Ag2La3Ba in P6/mmm, No. 191 | ML-r²SCAN | bulk modulus: 30 GPa